Estimates from a network trained on simulations for real and hypothetical materials.

Q: What does ML-r2SCAN give for La3Ru2Ga in P4/mmm, #123?
A: The reflectivity at 450 nm is 55.1 %.

Q: What does ML-r2SCAN+rVV10 give for BaMgAg3Bi3 in I4mm, #107?
A: The reflectivity at 450 nm is 50.9 %.

Q: What does ML-r2SCAN give for Y2IrAuGa4 in I4mm, #107?
A: The reflectivity at 450 nm is 48.7 %.

Task: estimate the ML-r2SCAN result for Ni8Pd3Pt16S24 in P-6.
Answer: reflectivity at 450 nm 43.2 %

Q: What does ML-r2SCAN give for V6W5Ir in Immm, #71?
A: The reflectivity at 450 nm is 55.7 %.

Task: estimate the ML-r2SCAN result for Ba3Si3Cu in Cmcm, #63.
Answer: reflectivity at 450 nm 41.2 %

Task: estimate the ML-r2SCAN result for Ca3Ag2Ge4 in C2/m, #12.
Answer: reflectivity at 450 nm 45.3 %

Q: What does ML-r2SCAN give for Zr3Hf4As4 in Immm, #71?
A: The reflectivity at 450 nm is 46.0 %.

Task: estimate the ML-r2SCAN result for Ir3Ge in Pnma, #62.
Answer: reflectivity at 450 nm 58.6 %

Task: estimate the ML-r2SCAN result for CaLaZr5In2Co in P4mm.
Answer: reflectivity at 450 nm 52.1 %

Task: estimate the ML-r2SCAN result for AgZn4Ga in F-43m, #216.
Answer: reflectivity at 450 nm 82.1 %

Q: What does ML-r2SCAN give for Zr4Zn3Ag2Pt2Rh3 in Pm, #6?
A: The reflectivity at 450 nm is 50.9 %.

Q: What does ML-r2SCAN give for LaNi3In2 in P-62m, #189?
A: The reflectivity at 450 nm is 48.8 %.

Q: What does ML-r2SCAN give for Na2Au3Ge in Cc?
A: The reflectivity at 450 nm is 54.7 %.

Task: estimate the ML-r2SCAN result for Ca8InNiAgPd6 in P21.
Answer: reflectivity at 450 nm 48.9 %

Task: estimate the ML-r2SCAN result for La2Au6Ir3 in R-3c, #167.
Answer: reflectivity at 450 nm 50.4 %

Task: estimate the ML-r2SCAN result for Sr2YPd4Sb3 in P-4m2, #115.
Answer: reflectivity at 450 nm 36.2 %

Q: What does ML-r2SCAN give for MgPd2Pt5 in Pbam, #55?
A: The reflectivity at 450 nm is 66.3 %.

Task: estimate the ML-r2SCAN result for Ir3AuIn2 in C2/c, #15.
Answer: reflectivity at 450 nm 51.4 %

Task: estimate the ML-r2SCAN result for NbAu2Ga in P6_3/mmc, #194.
Answer: reflectivity at 450 nm 52.2 %

Task: estimate the ML-r2SCAN result for NbAlCu8GeS in P4mm.
Answer: reflectivity at 450 nm 51.3 %

Q: What does ML-r2SCAN give for Zr2Al20Zn17 in Pm, #6?
A: The reflectivity at 450 nm is 74.4 %.

Q: What does ML-r2SCAN give for K3YV2As6 in R3m, #160?
A: The reflectivity at 450 nm is 35.0 %.

Task: estimate the ML-r2SCAN result for La4PdSc in Pmmn, #59.
Answer: reflectivity at 450 nm 59.6 %

Task: estimate the ML-r2SCAN+rVV10 result for HfZnP in Pm, #6.
Answer: reflectivity at 450 nm 45.1 %

Q: What does ML-r2SCAN give for Al12Fe3Si3MoC7 in Pnma, #62?
A: The reflectivity at 450 nm is 42.3 %.

Task: estimate the ML-r2SCAN result for Sc2Zn8Ag in P4/mmm.
Answer: reflectivity at 450 nm 54.9 %

Task: estimate the ML-r2SCAN result for Mg2IrAu in Cmcm.
Answer: reflectivity at 450 nm 53.2 %

Q: What does ML-r2SCAN give for Fe3Ga4Al3 in Im-3m?
A: The reflectivity at 450 nm is 50.8 %.

Task: estimate the ML-r2SCAN result for TiGaBe2 in P4/mmm, #123.
Answer: reflectivity at 450 nm 44.7 %

Q: What does ML-r2SCAN give for ScMgInSn in Pmmm, #47?
A: The reflectivity at 450 nm is 58.1 %.

Q: What does ML-r2SCAN give for LaNi4P12 in Im-3, #204?
A: The reflectivity at 450 nm is 50.6 %.